monoclinic ordered MgSi1.5Ge0.5Sb0.5As2.5 (C2), vanadium-for-Sb substitution
functional: ML-HSE06 hybrid DFT
remark: further charges may be stable
acceptor ionization energy (0/1−): 0.55 eV

orthorhombic Ta3Rh5 (Cmmm)
functional: ML-r2SCAN meta-GGA
plasma frequency: 3.68 eV

film of CuAl on InP(001)
functional: ML-r2SCAN meta-GGA
interface energy per unit area: 0.87 J/m²

Be3Co on amorphous HfSiO4
functional: ML-r2SCAN meta-GGA
remark: a learned potential made the glass
unrelaxed work of adhesion: 2.28 J/m²